Values estimated by a neural network for possibly hypothetical materials (not first-principles results):

a Cd (10-10) contact to single-layer MoSi$_{2}$N$_{4}$ was studied in ML-r²SCAN+rVV10, where its work per unit area to rigidly separate the interface equals 0.32 J/m^2.
a-Al$_{27.5}$Hf$_{11.8}$O$_{52.9}$N$_{7.9}$ was studied in ML-r²SCAN+rVV10 (remark: a learned potential made the glass), where its elastic modulus equals 163 GPa.
Within ML-r²SCAN, ZrLu$_{3}$C$_{3}$N (R3m) is found to have a ΔH$_{f}$ of -0.93 eV atom⁻¹.
Within ML-r²SCAN+rVV10 with HSE06 band edges, a NbSe$_{2}$ contact to single-layer ZrS$_{2}$ (remark: this method failed a lab check) is found to have an E$_{c}$ − E$_{F}$ at the interface of 0.69 eV.
HfSrN$_{2}$ (R-3m) was studied in ML-GGA-PBEsol, where its predicted VBM–CBM gap equals 0.25 eV.
a crystalline Pd$_{3}$Hf gate electrode on HfSiO$_{4}$, with 4.5 interfacial O atoms per nm² was studied in ML-r²SCAN (remark: a learned potential made the glass), where its unrelaxed W$_{ad}$ equals 2.56 J/m^2.
A dilute Ag solute in Mo (P6$_{3}$/mmc) was studied in ML-r²SCAN, where its enthalpy of solution from the pure element equals 1.77 eV.
bilayer TiBiP2Se6 was studied in ML-r²SCAN+rVV10 (remark: this method failed a lab check), where its interlayer separation energy equals 0.262 J/m^2.